# Values estimated by a neural network for known or invented materials

LaRh$_4$Zn$_8$ (#139)
functional: ML-r2SCAN meta-GGA
plasma frequency: 4.62 eV